# Estimates from a network trained on simulations for known or invented materials (not simulated directly)

crystal & theory & ideal work of separation (unrelaxed) [J m-2] \\
\hline
Pt(110)/GaS monolayer contact & ML-r²SCAN+rVV10 & 1.27 \\
monolayer BiOCl on Fe(110) & ML-r²SCAN+rVV10 & 0.65 \\
Os(0001)/SnSe monolayer contact & ML-r²SCAN+rVV10 & 2.51 \\
monolayer h-BN on RhTe2 & ML-r²SCAN+rVV10 & 0.25 \\
monolayer ZrSe3 on ZrSiTe & ML-r²SCAN+rVV10 & 0.33 \\
ZrN(100)/SnSe₂ monolayer contact & ML-r²SCAN+rVV10 & 2.42 \\
TiS₂/WS₂ monolayer contact & ML-r²SCAN+rVV10 & 0.28 \\
Ir(110)/MoSi₂N₄ monolayer contact & ML-r²SCAN+rVV10 & 0.77 \\
VTe₂/ZrS₃ monolayer contact & ML-r²SCAN+rVV10 & 0.30 \\
Cd(101̄0)/PtSe₂ monolayer contact & ML-r²SCAN+rVV10 & 0.50 \\
Ti(101̄1)/SnSe₂ monolayer contact & ML-r²SCAN+rVV10 & 7.44 \\
Sn(100)/BiOI monolayer contact & ML-r²SCAN+rVV10 & 0.30 \\